These calculated values have been blurred a little, so none is exact

| compound | case | method | energy of the 0/-1 transition above the valence band top [eV] |
|---|---|---|---|
| monoclinic HfO2 | complex of fluorine at an oxygen site and substitutional titanium on the hafnium sublattice | approximate HSE06 | 4.83 |